Note: every value here is a machine-learned estimate of the named method's result; none was calculated or measured. Some random noise has been added.

Within the ML-r²SCAN+rVV10 approximation, the work of adhesion (energy per area to part the interface into relaxed surfaces, leaving the impurity where the energy is lower) for silver(111)/titanium nitride (110) with C at a coverage of 0.40 ML between film and substrate (remark: this method has passed no lab check, and failed one on pairs that react) takes the value about 1.7 J/m^2.
The ML-r²SCAN+rVV10 functional places the relaxed work of separation (cost per unit area of detaching the film, with the impurity on the more favourable face) for the platinum(001)/lithium oxide (110) junction incorporating 2.3 O atoms per square nanometre (remark: this method failed a lab check: a work of adhesion's change between two substrates) at 1.6 J/m^2.
The ML-r2SCAN meta-GGA result for the relaxed separation work of a film of Pt3Sn(111) on lead(II) oxide (001) with H at 10.1 atoms per nm² at the interface (remark: not checked against measurements) is 0.03 J/m^2.
For tin(100) bonded to C-ended tungsten carbide (0001) with N at an areal density of 8.5 nm^-2 in between (remark: not checked against measurements), ML-r2SCAN meta-GGA gives the work of separation after relaxation as about 1.79 J/m^2.
Within ML-r²SCAN+rVV10, the work of separation for a layer of silver(111) on a substrate of Ti-ended Ti2SC(0001) with N at a dose of 1.5e15 cm^-2 sandwiched between them (remark: this method has passed no lab check, and failed one on pairs that react) comes to 1.08 J/m^2.
ML-r²SCAN+rVV10 relaxed interfacial work of separation for iridium(001) on yttrium orthovanadate (100) with 7.9 atoms/nm² of B where the two meet (remark: this method failed a lab check: a work of adhesion's change between two substrates): 1.0 J/m^2.
For the lead(111)/sodium chloride (110) stack with O at an areal density of 2.7 nm^-2 between the layers (remark: this method failed a lab check: a work of adhesion's change between two substrates), the ML-r²SCAN+rVV10 relaxed separation energy per unit area is about 0.4 J/m^2.
Question: For the gold(001)-on-magnesium gallate (001) interface carrying 4.3 Ti atoms per square nanometre (remark: not checked against measurements), what is the relaxed work of separation in ML-r2SCAN meta-GGA? Answer: 1.9 J/m^2.
If ML-r²SCAN+rVV10 is used for the ruthenium(0001)/corundum-type indium oxide (0001) boundary decorated with 1.3e15 atoms/cm² of O (remark: this method failed a lab check: a work of adhesion's change between two substrates), the resulting work of separation (relaxed, with the impurity staying on whichever surface gives the lower energy) is about 0.7 J/m^2.
The work of separation for a layer of copper(001) on a substrate of magnesium diboride (10-11) with a sheet density of 1.4e15 Zr atoms per cm² sandwiched between them (remark: not checked against measurements), according to ML-r2SCAN meta-GGA, is 2.9 J/m^2.
Checked the ML-r2SCAN meta-GGA relaxed film-substrate work of separation for potassium(110) in contact with Ti-ended Ti2AlN(0001) across an interface containing Si at a dose of 1.1e15 cm^-2 (remark: not checked against measurements) and got 1.0 J/m^2.
For potassium(110) on platinum silicide (210) with 6.5 Mg atoms per square nanometre trapped beneath the film (remark: this method has passed no lab check, and failed one on pairs that react), the ML-r²SCAN+rVV10 separation energy per unit area (after relaxation, impurity kept on the side that minimizes the energy) is about 1.0 J/m^2.
If you need the interfacial work of separation (both surfaces relaxed, impurity retained by the one that binds it more strongly) for iridium(001) deposited over 1.1e15 atoms/cm² of S on ruthenium diboride (110) (remark: not checked against measurements), ML-r2SCAN meta-GGA gives about 0.84 J/m^2.
Using ML-r²SCAN+rVV10, we find that the interfacial work of separation (both surfaces relaxed, impurity retained by the one that binds it more strongly) for strontium fluoride (110) coated with platinum(111), with 9.9 S atoms per square nanometre at the boundary (remark: this method failed a lab check: a work of adhesion's change between two substrates) is 0.59 J/m^2.
The entry for the platinum(111)/lanthanum oxide (0001) interface after the addition of 7.5e14 B atoms per square centimetre (remark: this method failed a lab check: a work of adhesion's change between two substrates) records the ML-r²SCAN+rVV10 relaxed work of separation as 2.3 J/m^2.
Based on ML-r²SCAN+rVV10, the relaxed work of separation (cost per unit area of detaching the film, with the impurity on the more favourable face) for an overlayer of tin(100) on corundum-type alumina(0001) with 1.2e15 S atoms per square centimetre at the buried interface (remark: this method failed a lab check: a work of adhesion's change between two substrates) is estimated at about 0.6 J/m^2.
